# Neural-network predictions for materials that may not exist (not calculations)

Task: estimate the ML-r2SCAN+rVV10 result for RbAuSe (Cmcm).
Answer: ΔE_f -0.83 eV atom⁻¹

Q: What does ML-r2SCAN give for RhN (Pbca)?
A: The ΔE_f is 0.22 eV atom⁻¹.